Crystal  Space group  Case  Method  Remark  Result
V4PtB4  Cm  -  ML-DFT (r2SCAN)  -  compression modulus 273 GPa
a-Fe–W–Ge–P (59 at.% Fe, 23 at.% W, 11 at.% Ge and 7 at.% P)  -  -  ML-DFT (r2SCAN)  a learned potential made the glass; the modulus is about 15% above a fully relaxed glass's  Young's modulus 155 GPa
TiAu3  Pm-3m  (100) surface plane  ML-DFT (r2SCAN)  -  WF 4.71 eV
CaCuMgVSe4  P1  chlorine dopant on a selenium site (Cl_{Se}), in the growth that favours it most  ML-r2SCAN with HSE06 band edges  further charges may be stable  defect formation energy at mid-gap 0.82 eV
Mo(110) on LaGaO3(010) (orthorhombic perovskite structure)  -  -  ML-r2SCAN+rVV10 with HSE06 band edges  -  barrier height ΦBn 2.11 eV
Ba2Li3Ta5V2N14  C2/c  -  ML-r2SCAN+rVV10  -  electron band mass 1.70 m0
melt-quenched amorphous Ga–As–Te–S (10 at.% Ga, 48 at.% As, 15 at.% Te and 27 at.% S)  -  -  an ML model of a learned potential  -  density (d) 4.27 g/cm3
In0.9375Ga0.0625P0.5Sb0.5/In0.5625Al0.4375P on GaSb(001)  -  -  ML-HSE06 with spin–orbit coupling  this method failed a lab check  valence band step from In0.5625Al0.4375P to In0.9375Ga0.0625P0.5Sb0.5 0.57 eV
melt-quenched amorphous Ge–Te–Se (42 at.% Ge, 41 at.% Te and 17 at.% Se)  -  -  ML-r2SCAN+rVV10  a learned potential made the glass  Young's modulus 24.7 GPa
F-43m GaAs(100) on Fm-3m Ar(100)  -  -  ML-r2SCAN+rVV10  this method failed a lab check  work of separation (WoS) 0.14 J m⁻²
MgMnHfSe4  Imma  -  ML-DFT (r2SCAN)  -  formation energy from the elements -1.31 eV atom⁻¹
Pd4AsS7  P21  -  ML-DFT (r2SCAN)  -  modulus of elasticity in shear 27.7 GPa
Cs2CuO2  I4/mmm  (001) surface plane, from the bulk band edges  ML-DFT (r2SCAN)  -  valence band maximum below the vacuum level 2.37 eV
bilayer Li2Hf(OH)6  -  -  ML-r2SCAN+rVV10  this method failed a lab check  reversible work of separation per unit interface area 0.504 J m⁻²
CoAl (110)/rutile-type TiO2 (101)  -  -  ML-r2SCAN+rVV10 with HSE06 band edges  -  barrier height ΦBn 0.48 eV
Cr2Te4O11  I4/mmm  -  ML-DFT (r2SCAN)  -  formation energy from the elements -1.39 eV atom⁻¹